# ML estimates for materials that may not exist (not first-principles results)

- melt-quenched amorphous C-N-Si-H (14 at.% N, 10 at.% Si and 9 at.% H, balance C, 2.899 g/cc): ML-r2SCAN+rVV10 (remark: a learned potential made the glass) Young's modulus 405 GPa
- melt-quenched amorphous silicon germanium calcium oxynitride (Ge/(Si+Ge+Ca) = 0.38, Ca/(Si+Ge+Ca) = 0.08, N/(N+O) = 0.22): ML-r2SCAN+rVV10 (remark: a learned potential made the glass) Young's modulus 84 GPa
- melt-quenched amorphous Au0.04Ge0.25Sb0.24Te0.47: ML-r2SCAN+rVV10 (remark: a learned potential made the glass) Young's modulus 26 GPa
- melt-quenched amorphous Zn0.52In0.41Al0.07O1.24: ML-r2SCAN+rVV10 (remark: a learned potential made the glass) Young's modulus 101 GPa
- melt-quenched amorphous Sb0.12Te0.71Se0.17: ML-r2SCAN+rVV10 (remark: a learned potential made the glass) Young's modulus 19 GPa
- melt-quenched amorphous Si0.25Te0.61S0.14: ML-r2SCAN+rVV10 (remark: a learned potential made the glass) Young's modulus 15 GPa
- melt-quenched amorphous Ti0.5W0.5O2.5: ML-r2SCAN+rVV10 (remark: a learned potential made the glass) Young's modulus 58 GPa
- melt-quenched amorphous Hf0.63Sr0.28Al0.09O1.675: ML-r2SCAN+rVV10 (remark: a learned potential made the glass) Young's modulus 108 GPa
- amorphous As29Sb14Al23Te34: ML-r2SCAN+rVV10 (remark: a learned potential made the glass) Young's modulus 33 GPa
- melt-quenched amorphous Zn0.44Sn0.37In0.1Ge0.09O1.51: ML-r2SCAN+rVV10 (remark: a learned potential made the glass) Young's modulus 109 GPa
- melt-quenched amorphous Zr0.78Ti0.12Pb0.1O1.9: ML-r2SCAN+rVV10 (remark: a learned potential made the glass) Young's modulus 122 GPa
- melt-quenched amorphous In0.06Ge0.58Te0.18Se0.18: ML-r2SCAN+rVV10 (remark: a learned potential made the glass) Young's modulus 43 GPa